Estimated by a model fitted to DFT

A single W atom replacing Hf adjacent to the Nb-on-Hf substitution in ferroelectric orthorhombic HfO2 was studied in ML-HSE06, where its binding energy when E_F lies at the host's own trapped hole's level equals 0.01 eV.

The Be_i-H_i complex in corundum (Al2O3) was studied in ML-predicted HSE06, where its complex binding energy, Be_i(+2) + H_i(-1) → Be_i–H_i(+1) equals 2.78 eV.

Within ML-predicted HSE06, substitutional Na on the C sublattice next to a S atom occupying a C site in 4H-SiC is found to have a binding energy with the Fermi level at the conduction band's bottom of 1.33 eV.